Calculated results with some random noise added

At the approximate HSE06 level, sulfur substituting for oxygen paired with tungsten in place of one hafnium atom in monoclinic HfO2 (remark: a level of S_O–W_Hf may be missing) shows a binding energy for all-neutral constituents of 0.83 eV.

According to approximate HSE06, one H atom in an interstitial position and substitutional As on the Te site on neighbouring sites in zinc-blende CdTe has a pair binding energy for a Fermi level at the conduction band's bottom of 0.83 eV.

At the approximate r2SCAN level, interstitial carbon diffusion in HfZrO4 in Pc (ordered ferroelectric, charge -2) shows a kinetic barrier to long-range diffusion (along [1 0 0]) of 1.33 eV.

According to approximate r2SCAN, O_C–V_C pair in TaC in Fm-3m (rock-salt) has a diffusion barrier (in all three dimensions) of 3.27 eV.

At the approximate HSE06 level, Al on Si's site next to interstitial Cr in diamond cubic Si in Fd-3m shows an energy gain upon Al_Si(-1) + Cr_i(+1) + h⁺ → Al_Si–Cr_i(+1) of 0.84 eV.

At the approximate r2SCAN level, Fe(i) in the +1 charge state in SiGe (ordered zinc-blende, unpaired electrons: 3) (remark: The search reached its limit of time before it had tried every likely hop, so a lower path is likelier than usual) shows a migration energy (in all three dimensions) of 0.47 eV.

At the approximate HSE06 level, a complex of Mg substituting for In and Mo in place of one In atom in bixbyite In2O3 shows a complex binding energy, Mg_In(-1) + Mo_In(+2) → Mg_In–Mo_In(+1) of 0.35 eV.

According to approximate HSE06, a Se_As substitution next to a missing As atom in zinc-blende GaAs in F-43m (remark: Se_As–v_As can rearrange into a lower defect; v_As can rearrange into a lower defect) has a binding energy associated with Se_As(+1) + v_As(+1) → Se_As–v_As(+2) of 0.44 eV.

According to approximate HSE06, the C_As-C_As pair in zinc-blende AlAs in F-43m (remark: at or just beyond a band edge in HSE06) has a transition level above valence band (-1/-2) of 0.42 eV.

At the approximate r2SCAN level, the +1 state of Na in interstitial configuration in litharge-type SnO shows a migration barrier (within the (0 0 1) plane) of 0.68 eV.

According to approximate r2SCAN, Sn on interstitial sites in charge state 0 in HfSiO4 in I41/amd (zircon-type) (remark: The lowest form's or the saddle's largest moves, in the smaller cell and then in HSE06, add up to over 0.8 Å, so HSE06's value is less sure) has a hopping barrier for long-range diffusion (along [0 0 1]) of 0.26 eV.

According to approximate r2SCAN, mobile interstitial Ga carrying total charge +3 in anatase TiO2 has a long-range migration barrier (in all three dimensions) of 0.76 eV.